Predictions of a model fitted to DFT:

[ML-r²SCAN] amorphous SiO2/HfO2 with an oxide layer of 75% Mg and 25% Sc (remark: a learned potential made the glass; this method failed a lab check; the HfO2 is largely crystalline): threshold voltage shift = -0.31 V
[ML-r2SCAN+rVV10 with HSE06 band edges] hexagonal VB₂(101̄2)/orthorhombic La₃TaO₇(001) Schottky contact (remark: this method failed a lab check): barrier height ΦBn = 1.6 eV
[ML-r2SCAN+rVV10] AlGa₇O₁₃Pb (#2): bulk elastic modulus = 130 GPa
[ML-r2SCAN+rVV10 with HSE06 band edges] Pnma IrGe(001) on Pmc21 InGaN2(100) [wurtzite (11-20)] (remark: this method failed a lab check): barrier height ΦBn = 0.0 eV
[ML-r²SCAN] GaGe₃N₅ (#1): electron effective mass = 0.25 m0
[ML-r2SCAN+U] MnNaO₉Sb₂V₂ (#1): estimated energy band gap = 1.0 eV
[ML-HSE06 with spin–orbit coupling] ZnSe0.9375Te0.0625/Si0.9375Ge0.0625 on ZnSe(001) (remark: this method failed a lab check): barrier height for electrons going from ZnSe₀.₉₃₇₅Te₀.₀₆₂₅ to Si₀.₉₃₇₅Ge₀.₀₆₂₅ = -0.5 eV
[ML-HSE06] BaAg2SnS4 (I-42m): static εr = 11
[ML-r2SCAN+rVV10] In(101) deposited on C40-type VSi₂(0001) (remark: this method failed a lab check): ideal work of separation (W_sep) = 1.7 J m⁻²
[ML-r²SCAN] Au₂FeInThZn (#82): formation energy from the elements = -0.3 eV/atom
[ML-r2SCAN+rVV10] Ag(001) deposited on MoSi-terminated W5Si3-type Mo₅Si₃(110) (remark: this method failed a lab check): ideal work of separation (W_sep) = 2.5 J m⁻²
[ML-PBEsol] Cu₅Ni₁₀Pd₉ (#6): elastic shear modulus = 70 GPa